Estimates, from a fitted model

ML-estimated refractive index n:
EuNiF5 = 1.55
SrBaCdCl6 = 1.72
SH3CI3 = 2.17
Pb0.38Cd0.62F2 = 1.64
Ga0.9866Ta0.2934Sb0.007Nb0.693Cr0.02O4 = 2.16
Sr2BeP2 = 2.90
K2NaTiCl6 = 1.64
Na2NiSe2O12H8 = 1.56
La2YVO7 = 2.05
Ba1.19Sr0.81ZnWO6 = 2.09
K5Al3F14 = 1.35
Ca2Cl12K2S3 = 1.68
Li4ReNO4 = 1.93
ClAg(CS)2 = 2.18
Ca3Ga2Sn3O12 = 1.89
Ga0.64In0.36N = 2.48
N2Cl8TiF6 = 1.70
FH4O4Sb = 1.58
CaO3S = 1.68
Cd0.2Sr0.8Se (F-43m, no. 216) = 2.35
Mn0.95Ti0.05HO2 = 2.23
BaH4Ca2(IO2)2 = 1.78
Na2ZnF4 = 1.37
iron(III) iodide (FeI3) = 2.65